Estimated by a model fitted to DFT

At the ML-predicted HSE06 hybrid DFT level, I on O's site next to Ti on Al's site in rhombohedral LaAlO3 in R-3c shows a binding energy (positive if they attract) (I_O(+1) + Ti_Al(+1) → I_O–Ti_Al(+2)) of 0.04 eV. At the surrogate HSE06 hybrid DFT level, the As–Cr complex (As_Si–Cr_i) in Si shows a binding energy (positive if they attract) (between neutral defects) of 0.16 eV. According to surrogate HSE06 hybrid DFT, the Lu–Y complex (Lu_Hf–Y_Hf) in o-HfO2 in Pca21, #29 has a binding energy (positive if they attract) (between neutral defects) of 0.72 eV. According to ML-predicted HSE06 hybrid DFT, P migration by the interstitial mechanism in Cu2O in Pn-3m (cuprite, charge +1) has a migration barrier of 0.94 eV.